Please note that all values here are machine-learned estimates of the indicated method's results, not actual calculations or measurements. Some random noise has been added.

The entry for interstitial Na next to interstitial Pd in beta-Si3N4 (P63/m) records the ML-hybrid DFT (HSE06) complex binding energy (positive means attraction) for neutral defects as about 1.90 eV.
The relaxed work of separation (impurity left on the energetically preferred surface) that ML-DFT (r2SCAN) assigns to W (110) on ZrN (001) (rock salt structure) with 9.5 fluorine atoms per square nanometre trapped beneath the film (remark: not checked against measurements) is 0.5 J m⁻².
For the binding energy for neutral defects (isolated defects minus complex) for Br on O's site next to Mg on Al's site in theta-Al2O3 (C2/m), the ML-hybrid DFT (HSE06) value is 6.00 eV.
Modelling Sn (100) deposited over carbon at 6.0 atoms per nm² on Al2O3 (0001) (corundum structure) (remark: not checked against measurements) with ML-DFT (r2SCAN), one finds that the relaxed work of separation is about 0.16 J m⁻².
If ML-hybrid DFT (HSE06) is used for a single oxygen interstitial trapped by a vacancy decorated with two Ga on adjacent substitutional sites in germanium, the resulting interstitial trapping energy (energy before capture minus energy after, neutral charge states throughout) is 2.8 eV.
The entry for the interface between Cr (110) and Si2N2O (010) (sinoite structure) containing silicon at 14.0 atoms per nm² (remark: this method failed its lab check) records the ML-r2SCAN+rVV10 relaxed film-substrate work of separation as 2.09 J m⁻².
What does ML-DFT (r2SCAN) give for the separation energy per unit area (after relaxation, impurity kept on the side that minimizes the energy) of the interface between Pt3Sn (111) and InTaO4 (010) (wolframite structure) containing 4.0e14 carbon atoms per square centimetre (remark: not checked against measurements)? 1.0 J m⁻².
The film-substrate work of separation (including relaxation, with the impurity remaining on the surface where it is more stable) that ML-r2SCAN+rVV10 assigns to ZrO2 (001) (baddeleyite structure) covered first with 7.5 atoms/nm² of manganese and then with Fe (110) (remark: this method failed a lab check: a work of adhesion's change between two substrates) is 2.48 J m⁻².
Turning to the Bi (0001)/VC (001) (rock salt structure) boundary decorated with 3.9 atoms/nm² of hydrogen (remark: not checked against measurements), the ML-DFT (r2SCAN) work of separation amounts to about 0.1 J m⁻².
Estimated binding energy (positive if they attract) (between neutral defects) for a Si–S defect pair (SiTe–STe) in zinc-blende cadmium(II) telluride (ML-hybrid DFT (HSE06)): -0.23 eV.
For the Mo3Ge/Si (110) interface with an extra oxygen atom between lattice sites (remark: an idealized interface), ML-DFT (r2SCAN) gives the solute segregation energy (energy with the dopant at its preferred interface site less that with it in the semiconductor) as -0.55 eV.
Checked the ML-hybrid DFT (HSE06) capture energy (drop in energy on adding one neutral interstitial to the neutral cluster) for one niobium atom in an interstitial position held at a monovacancy with two As substituted in its first shell in diamond-cubic germanium and got 2.8 eV.
Within the ML-DFT (r2SCAN) approximation, the work of separation (relaxed separated slabs minus the joined interface, per unit area, with the impurity on its preferred side) for the interface between CuAu (101) and Li3PO4 (110) (lithiophosphate structure) containing chlorine impurities at 9.1e14 cm⁻² (remark: not checked against measurements) takes the value 0.3 J m⁻².
System: substitutional sulfur on the Si site at the boundary between SiGe (110) and a film of Ir2Si (remark: an idealized interface); functional: ML-DFT (r2SCAN); interface segregation energy (referenced to the dopant inside the semiconductor, negative if the best interface site attracts it): -1.60 eV.
This section concerns a Br–Ba defect pair (BrSi–BaSi) in silicon (Si), whose complex binding energy for neutral pair from neutral constituents (positive means attraction) in ML-hybrid DFT (HSE06) is 3.1 eV.
For the relaxed adhesion energy (work per area to split the interface, minimized over which surface keeps the impurity) for the Pt (001)/TeO2 (101) (paratellurite structure) interface after the addition of boron at an areal density of 8.5 nm^-2 (remark: not checked against measurements), the ML-DFT (r2SCAN) value is about 1.37 J m⁻².
When $\mathrm{Ru_{Ge}}$-$\mathrm{Ta_{i}}$ in α-Ge is treated with ML-hybrid DFT (HSE06), the binding energy (positive if they attract) (between neutral defects) is about 2.2 eV.
Checked the ML-DFT (r2SCAN) dopant segregation energy (best interface site relative to the semiconductor interior, negative if the interface is preferred) for bismuth on a host lattice site at the interface that Si (001) forms with a-Zn0.7Zr0.3O1.3 (remark: an idealized interface; a learned potential made the glass) and got about -0.8 eV.
